These calculated values have been blurred a little, so none is exact.

The value we adopt for the approximate r²SCAN segregation energy (from the interior of Ge) of Br in an interfacial interstitial site of the Ge-on-Si(111) heterostructure (1.95×10¹⁴ cm⁻²) (remark: another sort of site lies lower) is -0.03 eV.
For reference, the approximate HSE06 segregation energy (from the interior of In0.5Ga0.5As) for B substituting for Al, Ga or In at the In0.5Al0.5As/In0.5Ga0.5As(001) interface (1.44×10¹⁴ cm⁻²) is about 0.07 eV.
Based on approximate r²SCAN, the segregation energy (from the interior of In0.5Al0.5As) for substitutional Ga on the Al or In site at the In0.5Al0.5As/InP(001) heterointerface (1.43×10¹⁴ cm⁻²) is estimated at -0.08 eV.
In approximate r²SCAN, the segregation energy (from the interior of AlAs) associated with substitutional Cd on the Al or Ga site at the AlAs/GaAs(001) heterointerface (0.78×10¹⁴ cm⁻²) is -0.11 eV.
The predicted segregation energy (from the interior of Al0.25Ga0.75As) for P incorporated on the As sublattice at the Al0.25Ga0.75As-on-GaAs(001) interface (1.56×10¹⁴ cm⁻²), using approximate r²SCAN, is 0.04 eV.
The predicted segregation energy (from the interior of Si0.75Ge0.25) for Pb in place of Ge or Si at the interface of Si on Si0.75Ge0.25(001) (1.66×10¹⁴ per cm²) (remark: the alloy is an ordered stand-in), using approximate HSE06, is about -0.03 eV.
We consider substitutional N on Ge or Si sites at the Si0.5Ge0.5/Si(110) interface (1.19×10¹⁴ cm⁻²) (remark: another sort of site lies lower; the alloy is an ordered stand-in), for which the approximate r²SCAN segregation energy (from the interior of Si) is -0.1 eV.
